Task: estimate the ML-r2SCAN result for a neutral gadolinium vacancy in Gd₂MgGe₂ (P4/mbm) (Gd-rich).
Answer: formation energy E_f 3.6 eV

Task: estimate the ML-r2SCAN+rVV10 result for glassy 58.2HfO₂-17Al₂O₃-13.5Y₂O₃-11.3La₂O₃ (mol%) (remark: a learned potential made the glass).
Answer: gravimetric density 6.8 g/cm^3